Estimated by a model fitted to DFT

Q: What does estimated r2SCAN+rVV10 give for Cmcm YGe(010)/I4/mmm Sm2O2Te(103) (remark: this method failed a lab check: work of separation)?
A: The ideal work of separation is 1.3 J m⁻².